These calculated values have been blurred a little, so none is exact.

Entry for gold diffusing interstitially in θ-aluminum(III) oxide (+1 charge state): approximate r2SCAN migration barrier height along [0 1 0] = about 0.59 eV.
Here the migration energy (E_m) for three-dimensional transport for migration of the Sb_Si–V_Si pair in elemental silicon (Si) (+1 charge state) is given by approximate HSE06 as 0.9 eV.
Approximate HSE06 puts the migration energy (E_m) for three-dimensional transport for potassium diffusing interstitially in zinc-blende boron nitride (+1 charge state) at 1.23 eV.
When Ga migration by the interstitial mechanism in Al2O3 (R-3c, corundum, charge +3) is treated with approximate HSE06, the migration energy (E_m) for three-dimensional transport is 2.6 eV.
The approximate HSE06 prediction for the migration barrier height along [0 0 1] of Au migration by the interstitial mechanism in SnO2 (P42/mnm, rutile, charge +3) is 0.59 eV.
Result for vanadium diffusing interstitially in tetragonal tin(II) oxide (+2 charge state, unpaired electrons: 3), approximate r2SCAN level, E_m in the (0 0 1) plane: 1.30 eV.
The approximate r2SCAN prediction for the migration barrier height along [0 0 1] of bromine diffusing interstitially in β-trisilicon tetranitride (-1 charge state) is 0.45 eV.
Our approximate HSE06 estimate of the migration energy (E_m) for three-dimensional transport for lanthanum diffusing interstitially in corundum aluminum(III) oxide (+3 charge state) (remark: r2SCAN's barrier changed by -0.49 eV from the smaller supercell to the larger, so it may not be converged in the cell's size; In r2SCAN a form with the displaced host atom further from the guest, or the host further rearranged, lies up to 0.6 eV below the lowest compact form) is about 4.0 eV.
Approximate r2SCAN predicts the migration energy (E_m) for three-dimensional transport for migration of the Al_Ta–V_Ta pair in rock-salt tantalum(IV) carbide (remark: The lowest form has the vacancy as far from the guest as the definition allows, so they may repel, and be kept together only by the definition) to be about 4.85 eV.
The approximate r2SCAN functional places the migration energy (E_m) for three-dimensional transport for migration of the In_Cu–V_Cu pair in copper (Cu) at 0.97 eV.
Note that the approximate r2SCAN migration energy (E_m) for three-dimensional transport for migration of the Cl_O–V_O pair in rhombohedral lanthanum aluminium oxide (+3 charge state) (remark: The guest and the vacancy have formal charges of one sign, so they may repel, and be kept together only by the definition) is about 0.9 eV.
Estimated migration energy (E_m) for three-dimensional transport for sulfur diffusing interstitially in aluminium arsenide (AlAs) (neutral) (approximate HSE06): 0.3 eV.
Question: For nickel diffusing interstitially in rhombohedral lanthanum aluminium oxide (+2 charge state) (remark: At the highest saddle the closed shell isn't the lowest electronic state; If the spin changes on the way, to 2 unpaired electrons, the barrier in r2SCAN could be as low as 2.36 eV; If the spin changes on the way, to 2 unpaired electrons, the barrier in HSE06 could be as low as 2.08 eV), what is the migration barrier height along [1 2 -1] in approximate r2SCAN? Answer: 3.37 eV.
For a system consisting of bromine diffusing interstitially in corundum aluminum(III) oxide (+1 charge state), the approximate r2SCAN migration energy (E_m) for three-dimensional transport is about 1.64 eV.
